Output of a DFT surrogate for possibly hypothetical materials:

ML-DFT (r2SCAN) predicts that Ni and Zr on each other's sites in ZrNi5 (P6/mmm) (charge: 0) has a site-exchange energy for two neighboring atoms of 3.02 eV.
ML-r²SCAN+rVV10 predicts that Ce and K on each other's sites in KBa3CeAl2Se8 (Pm) (charge: 0) has a site-exchange energy for two neighboring atoms of 0.75 eV.
ML-r²SCAN+rVV10 gives S and Si on each other's sites in Ag2GeSiS4 (Pmn21) (charge: 0) a site-exchange energy for two neighboring atoms of 5.64 eV.
ML-DFT (r2SCAN) gives Ga and V on each other's sites in VGa2 (P6222) (charge: 0) a site-exchange energy for two neighboring atoms of 2.12 eV.